Estimated by a model fitted to DFT

crystal & functional & remark & ideal work of separation [J m⁻²] \\
\hline
Pm-3m YMg(100) on P4/mbm Mo3B2(100) & ML-predicted r²SCAN+rVV10 & - & 3.4 \\
TiGa$_3$ (112) [I4/mmm]/Ti$_6$Ge$_5$ (010) [Ibam] & ML-predicted r²SCAN+rVV10 & - & 2.7 \\
Ce (001) coating on NaF (110) & ML-predicted r²SCAN+rVV10 & this method failed a lab check: a work of adhesion's change between two substrates & 0.8 \\
Pm-3m Ti3AlC(100) on P4/mmm FeNi(100) & ML-predicted r²SCAN+rVV10 & - & 3.7 \\
HfTe$_2$ (0001) [P$\bar{3}$m1]/NbSe$_3$ (10$\bar{1}$) [P2$_1$/m] & ML-predicted r²SCAN+rVV10 & - & 0.3 \\
Pm-3m RuAl(111) on P63/mmc Nb2AlC(0001) & ML-predicted r²SCAN+rVV10 & - & 5.3 \\
P63mc MoN(11-20) on R-3m Sr3V2O8(0001) & ML-predicted r²SCAN+rVV10 & this method failed a lab check: work of separation & 1.9 \\
Fm-3m Mg2Si(110) on Pnnm CaBr2(010) & ML-predicted r²SCAN+rVV10 & - & 0.9 \\
ZnS (111)A [F$\bar{4}$3m]/NaYS$_2$ (0001) [R$\bar{3}$m] & ML-predicted r²SCAN+rVV10 & - & 0.8 \\
RbNdSe$_2$ (10$\bar{1}$4) [R$\bar{3}$m]/RbSmSe$_2$ (10$\bar{1}$4) [R$\bar{3}$m] & ML-predicted r²SCAN+rVV10 & - & 0.9 \\
HfTe$_2$ (0001) [P$\bar{3}$m1]/DyH$_2$ (111) [Fm$\bar{3}$m] & ML-predicted r²SCAN+rVV10 & - & 0.9 \\
GeO$_2$ (01$\bar{1}$1) [P3$_1$21]/PbSe (110) [Fm$\bar{3}$m] & ML-predicted r²SCAN+rVV10 & - & 1.1 \\
Zr (10$\bar{1}$1) [P6$_3$/mmc]/CoGa$_3$ (001) [P4$_2$/mnm] & ML-predicted r²SCAN+rVV10 & - & 3.7 \\
Ca(001) on HfO2(110) (polar orthorhombic hafnia structure) & ML-predicted r²SCAN+rVV10 & this method failed a lab check: a work of adhesion's change between two substrates & 1.6 \\
NbAs (001) [I4$_1$md]/Pd$_{13}$Te$_3$ (100) [Fd$\bar{3}$m] & ML-predicted r²SCAN+rVV10 & - & 3.7 \\
Cu$_2$GeTe$_3$ (101) [Imm2]/Cs$_2$ZrCl$_6$ (111) [Fm$\bar{3}$m] & ML-predicted r²SCAN+rVV10 & this method failed a lab check: work of separation & 0.3 \\
Ca (001) coating on LaInO$_3$ (010) & ML-predicted r²SCAN+rVV10 & this method failed a lab check: a work of adhesion's change between two substrates & 3.4 \\
Fm-3m Co2MnSn(111) on R-3 YI3(0001) & ML-predicted r²SCAN+rVV10 & this method failed a lab check: work of separation & 0.7 \\
In (101) [I4/mmm]/Na$_3$Sb (0001) [P6$_3$/mmc] & ML-predicted r²SCAN+rVV10 & this method failed a lab check: work of separation & 0.7 \\
BaMg$_2$Bi$_2$ (10$\bar{1}$1) [P$\bar{3}$m1]/MgSb$_2$O$_6$ (001) [P4$_2$/mnm] & ML-predicted r²SCAN+rVV10 & - & 2 \\
TiGa$_3$ (001) [I4/mmm]/W (111) [Im$\bar{3}$m] & ML-predicted r²SCAN+rVV10 & - & 4.5 \\
NiAl (110) [Pm$\bar{3}$m]/VH$_2$ (111) [Fm$\bar{3}$m] & ML-predicted r²SCAN+rVV10 & - & 2.3 \\
Rh (110) [Fm$\bar{3}$m]/PrHg (110) [Pm$\bar{3}$m] & ML-predicted r²SCAN+rVV10 & - & 4.1 \\
P63/mcm Hf5Ge3(10-10) on Pm-3m ThTe(110) & ML-predicted r²SCAN+rVV10 & - & 2.7 \\